Q: What does ML-r2SCAN give for NpAsSe (Pnma, no. 62)?
A: The Debye temperature is 269 K.

Task: estimate the ML-r2SCAN result for Cu₂GePdF₁₂ (Pna2₁, no. 33) (at 300 K).
Answer: frequency below which heat is carried (90%) 182 cm-1

Q: What does ML-r2SCAN give for YAl2Sn2 (P21/m)?
A: The longitudinal sound speed is 4.16 km/s.

Task: estimate the ML-r2SCAN result for Y2MnBeN (P4/mmm).
Answer: states at Fermi level 0.411 per eV per atom

Q: What does ML-r²SCAN+rVV10 give for Sn(100) on Ti2N(110) (anti-rutile structure)?
A: The spacing is 1.71 Å.

Q: What does ML-r2SCAN give for CaFeZn₂ (P6₃/mmc, no. 194)?
A: The permittivity at 633 nm (ε1) is -6.1.

Q: What does ML-r2SCAN give for O₂AuZn (Fm3̄m, no. 225)?
A: The resistivity times mean free path is 11.8 ×10⁻¹⁶ Ω m².

Task: estimate the ML-r2SCAN result for Pd₄Sb₃N (P6̄m2, no. 187).
Answer: absorption of a small sphere in water (400 to 700 nm) 20.1 μm²/μm³